| Compound | Symmetry | Method | Result |
|---|---|---|---|
| Zr2Sc4OsN4 | C2/m, #12 | ML-DFT-r2SCAN | ΔHf -1.6 eV per atom |
| (100)-oriented ErIrIn surface | Pnma, #62 | ML-DFT-r2SCAN | surface formation energy 1.4 J/m2 |
| (001)-oriented CsLi2B6O10Br surface | Cm, #8 | ML-DFT-r2SCAN | surface formation energy 0.3 J/m2 |
| Sc6AuBi2 | Fm-3m, #225 | ML-DFT-r2SCAN | ΔHf -0.6 eV per atom |
| Ba4Si4PPd6Au6 | Pm, #6 | ML-DFT-r2SCAN | predicted band gap 0.0 eV |
| HfNi2Bi2Pd | F-43m, #216 | ML-DFT-r2SCAN | shear modulus μ 48 GPa |
| copper monotelluride on top of N-terminated diamond(110) | - | ML-DFT-r2SCAN | interface energy 5.0 J/m2 |
| (100)-oriented CdAl2Se4 surface | I-4, #82 | ML-r2SCAN+rVV10 | surface formation energy 0.7 J/m2 |
| ScWN3 | P21/m, #11 | ML-DFT-HSE06 | ion-clamped dielectric constant 6.7 |
| platinum(110) contact to hafnium diselenide monolayer | - | ML-r2SCAN+rVV10 | Wad (unrelaxed) 1.5 J/m2 |
| (10-11)-oriented Pd2S3 surface | R-3m, #166 | ML-DFT-r2SCAN | r2SCAN-calculated oxygen adsorption energy ΔE_O 1.5 eV |
| Cd2GeTe4 | P4322, #95 | ML-DFT-r2SCAN | isotopically pure average lattice thermal conductivity at room temperature (r2SCAN, BTE) 1.3 W/m-K |